Machine-learning estimates, not calculations

Crystal, Functional, Remark, Work of separation per unit area [J/m2]
hexagonal LaZn5 (10-10)/monoclinic LaNbO4 (110) stack, ML-predicted r2SCAN+rVV10, this method failed a lab check: work of separation, 1